Formula; Space group; Theory; Resistivity at 300 K [μΩ cm]
Zr3CNi2; C2/m, #12; ML-r2SCAN; 83
Nb3C2H; R3m; ML-r2SCAN; 23.3
In6CuSe5; C2/m, #12; ML-r2SCAN; 72
In6FeSnO12; R-3, #148; ML-r2SCAN; 36.7
ErOs3B2; P6/mmm, #191; ML-PBEsol; 44.8
MnCo7; Fmm2, #42; ML-r2SCAN; 7.8
Ba4Al3Si; Pmm2; ML-r2SCAN; 134
MnCoAs; P4/nmm, #129; ML-PBEsol+SOC; 45.3
Pd2AgPb; F-43m, #216; ML-r2SCAN; 11.1
FeSn3Si2; Pbcn, #60; ML-PBEsol; 64
In2La; P4/mmm, #123; ML-r2SCAN; 36.0
TiSn3; Pm-3m; ML-r2SCAN; 43.2
ordered Hf2.625Zr0.375N2; Immm, #71; ML-r2SCAN; 56
NiIn4C2; P-3; ML-r2SCAN; 15.7
Y2Zn2Al3; Cmcm, #63; ML-r2SCAN; 34.0
AuB6Sn6; P6/mmm, #191; ML-PBEsol; 16.6
TaZn7; P-31c; ML-r2SCAN; 17.7
Ti2MoSn; P4/mmm, #123; ML-r2SCAN; 28.8
LiAl; I4/mmm, #139; ML-r2SCAN; 20.0
SrGaC; P-6m2, #187; ML-r2SCAN; 50
BaCuAl; P4/nmm, #129; ML-PBEsol+SOC; 38.9
MgCu4Sb2; P4/mmm; ML-r2SCAN; 23.4
Y2AlZn2; C2/c; ML-r2SCAN; 68
Y6CdSe5; C2/m, #12; ML-PBEsol; 36.9
Li2Y2ZnHfAc3N8; P3m1; ML-PBEsol; 86
Sc4PtGa3; Im-3m; ML-PBEsol; 39.8
Fe3Ni2B6Au4; P4/mbm, #127; ML-PBEsol; 31.9
GaC; Fm-3m, #225; ML-PBEsol+SOC; 13.2
AlAs3; Im-3, #204; ML-r2SCAN; 56
CrMn2InN; P4/mmm; ML-r2SCAN; 41.1
Tm2In3As6Rh10; P4/mbm, #127; ML-r2SCAN; 72
Tb2BGe2H; P4/mbm; ML-r2SCAN; 40.9